Surrogate-model predictions

## rock-salt titanium mononitride, titanium-vacancy-assisted migration of titanium-site iron
estimated r²SCAN results
migration barrier: 3.31 eV

## polar orthorhombic hafnium dioxide, diffusion of interstitial ruthenium, q = +2
surrogate r²SCAN results
migration barrier: 3.2 eV

## diamond-cubic germanium, diffusion of interstitial antimony, q = +1
estimated r²SCAN results
migration barrier: 0.96 eV

## bixbyite scandium(III) oxide, diffusion of interstitial tantalum, q = +5
estimated r²SCAN results
migration barrier: 2.31 eV